A fitted model's guesses for materials that may not exist (not calculations):

When V_Sn migration in orthorhombic ordered Sn0.6Ge0.4Te (space group Cmc21, No. 36) (ion charge: 2, path: the easiest) is calculated with ML-r2SCAN+rVV10 on a learned potential's paths, the Em is 1.08 eV.

We ran ML-r2SCAN on the a-Al2O3/Ba3Tl interface (remark: a learned potential made the glass) and found that its unrelaxed work of separation is 2.26 J/m2.

When the interface between AgZn and GaSb(001) is calculated with ML-r2SCAN with HSE06 band edges (remark: this method failed a lab check), the n-SBH is 0.43 eV.

We ran ML-r2SCAN+rVV10 with HSE06 band edges on Co(0001) deposited on Sn-ended CaSnO3(010) (orthorhombic perovskite structure) and found that its n-SBH is 1.36 eV.

We ran ML-r2SCAN+rVV10 on orthorhombic ordered Ge0.5Si0.5F3 (space group Fmmm, No. 69) and found that its electron effective mass m* is 1.02 m_e.

When an InP0.6875As0.3125/In0.5Al0.5As0.875P0.125 heterostructure on InP(001) is calculated with ML-HSE06+SOC (remark: this method failed a lab check), the valence band offset (InAs0.3125P0.6875 relative to In0.5Al0.5As0.875P0.125) is 0.06 eV.

When the (11-23) surface of YInO3 (space group P63/mmc) is calculated with ML-r2SCAN+rVV10, the surface energy γ is 1.47 J/m2.

We ran ML-r2SCAN+rVV10 on CaIn2Te4 (space group I-4) and found that its bulk modulus K is 21.1 GPa.

When cubic AgIr(110) surface (space group Pm-3m, No. 221) is calculated with ML-r2SCAN, the surface energy γ is 1.36 J/m2.

When Nd_Ba in tetragonal BaHg3S4 (space group P-4m2, No. 115) (optimal growth conditions for forming the defect) is calculated with ML-r2SCAN+rVV10 with HSE06 band edges (remark: further charges may be stable), the defect formation enthalpy with the Fermi energy at midgap is -0.06 eV.

When Zr5Te4 on SiGe(001) is calculated with ML-r2SCAN with HSE06 band edges (remark: this method failed a lab check), the n-SBH is 0.61 eV.

We ran ML-r2SCAN on cubic Fe2PIr6O2(331) surface (space group Fm-3m, No. 225) and found that its work function is 5.09 eV.

We ran ML-HSE06 on Mo_O in tetragonal ordered Zr0.75Ti0.25O2 (space group I-42m, No. 121) (remark: further charges may be stable) and found that its (+1/0) CTL above the VBM is 3.75 eV.

When monoclinic Ca3Zn2As4(40-1) surface (space group C2/m, No. 12) is calculated with ML-r2SCAN+rVV10, the work function is 3.96 eV.

When rhombohedral NaVO3 (space group R-3c, No. 167) is calculated with ML-r2SCAN, the r2SCAN high-frequency relative permittivity is 4.61.

When SiAlON glass (29.3 at.% Si, 10.8 at.% Al, 29.9 at.% O and 29.9 at.% N) is calculated with ML-r2SCAN+rVV10 (remark: a learned potential made the glass), the Young's modulus (Y) is 173 GPa.